single-layer BiOI/W(100) interface by ML-r2SCAN+rVV10 with HSE06 band edges (remark: this method failed a lab check) → electron barrier -0.70 eV
single-layer ZrNCl/HfN(100) interface by ML-r2SCAN+rVV10 with HSE06 band edges (remark: this method failed a lab check) → electron barrier -0.25 eV
single-layer HfSe2/TiS2 interface by ML-r2SCAN+rVV10 with HSE06 band edges (remark: this method failed a lab check) → electron barrier 1.03 eV
monolayer BiOBr on CoSi2(110) by ML-r2SCAN+rVV10 with HSE06 band edges (remark: this method failed a lab check) → electron barrier -0.16 eV
single-layer HfS2/Bi(0001) interface by ML-r2SCAN+rVV10 with HSE06 band edges (remark: this method failed a lab check) → electron barrier 0.23 eV
single-layer InSe/RuAl(110) interface by ML-r2SCAN+rVV10 with HSE06 band edges (remark: this method failed a lab check) → electron barrier 0.84 eV
single-layer arsenene/Pd(110) interface by ML-r2SCAN+rVV10 with HSE06 band edges (remark: this method failed a lab check) → electron barrier 0.98 eV
single-layer BiOCl/ZrSiSe interface by ML-r2SCAN+rVV10 with HSE06 band edges (remark: this method failed a lab check) → electron barrier 0.22 eV
monolayer SnS2 on Ru(11-20) by ML-r2SCAN+rVV10 with HSE06 band edges (remark: this method failed a lab check) → electron barrier 0.73 eV
monolayer MoS2 on Cr(100) by ML-r2SCAN+rVV10 with HSE06 band edges (remark: this method failed a lab check) → electron barrier 0.99 eV
monolayer Bi2Te3 on Pb(111) by ML-r2SCAN+rVV10 with HSE06 band edges (remark: this method failed a lab check) → electron barrier -0.76 eV
single-layer WSi2N4/1T-TaSe2 interface by ML-r2SCAN+rVV10 with HSE06 band edges (remark: this method failed a lab check) → electron barrier 2.01 eV